Estimated by a model fitted to DFT

{"formula": "orthorhombic ScAlN2 (110) [wurtzite (10-10)] on top of cubic RbBr (110)", "xc": "surrogate r2SCAN+rVV10", "work per unit area to separate the interface into two free surfaces [J/m2]": 0.74}